# Surrogate-model predictions for possibly hypothetical materials (not simulated directly)

Calculations on Mg4Ti2Ag (space group #166) with ML-r2SCAN yield a g(EF) of 0.463 per eV per atom.

Calculations on Zr4PtNi2 (space group R-3m) with ML-r2SCAN yield a g(EF) of 0.78 per eV per atom.

With ML-r2SCAN, we obtain for Ti5Sb (space group #12) a g(EF) of 0.80 per eV per atom.

With ML-r2SCAN, we obtain for Hf3MnVCo2Sb (space group Pm) a g(EF) of 0.504 per eV per atom.

With ML-r2SCAN, we obtain for RaIrO3 (space group #65) a g(EF) of 0.392 per eV per atom.

Calculations on NiPt2Cu (space group P4/mmm) with ML-r2SCAN yield a g(EF) of 0.670 per eV per atom.

With ML-r2SCAN, we obtain for Y3La (space group #47) a g(EF) of 1.16 per eV per atom.

With ML-r2SCAN, we obtain for Y4AuZn3 (space group P4/mmm) a g(EF) of 0.74 per eV per atom.

With ML-r2SCAN, we obtain for Ba6MgGa2 (space group #71) a g(EF) of 0.77 per eV per atom.

Calculations on MgHfPdIn (space group F-43m) with ML-r2SCAN yield a g(EF) of 0.401 per eV per atom.

With ML-r2SCAN, we obtain for Cu2NiSiS4 (space group Fmm2) a g(EF) of 0.153 per eV per atom.

Calculations on Ba2Ag3GaAl4 (space group P-4m2) with ML-r2SCAN yield a g(EF) of 0.534 per eV per atom.

With ML-r2SCAN, we obtain for Ni10Sn4TeS2 (space group #164) a g(EF) of 0.481 per eV per atom.

Calculations on Sr2AgAu7 (space group P-4m2) with ML-r2SCAN yield a g(EF) of 0.307 per eV per atom.

Calculations on Ba3AgPt2 (space group Pnma) with ML-r2SCAN yield a g(EF) of 0.409 per eV per atom.

With ML-r2SCAN, we obtain for TiPtAl (space group #194) a g(EF) of 0.482 per eV per atom.

With ML-r²SCAN+U, we obtain for Cr2ZrSbO8 (space group #65) a g(EF) of 0.289 per eV per atom.

Calculations on Y3IrPtAl2Sn2 (space group #38) with ML-r2SCAN yield a g(EF) of 0.401 per eV per atom.

With ML-r2SCAN, we obtain for ScTc2O6 (space group P21/c) a g(EF) of 0.267 per eV per atom.

With ML-r2SCAN, we obtain for InPd4Cu4 (space group #139) a g(EF) of 0.294 per eV per atom.

Calculations on Ca2Mg3Ni2In (space group Cm) with ML-r2SCAN yield a g(EF) of 0.557 per eV per atom.

With ML-r2SCAN, we obtain for MgNi2Nb2 (space group #11) a g(EF) of 0.74 per eV per atom.

Calculations on Mg2TaTe6 (space group #12) with ML-r²SCAN+rVV10 yield a g(EF) of 0.367 per eV per atom.

With ML-r2SCAN, we obtain for ScRhPtAu (space group #119) a g(EF) of 0.645 per eV per atom.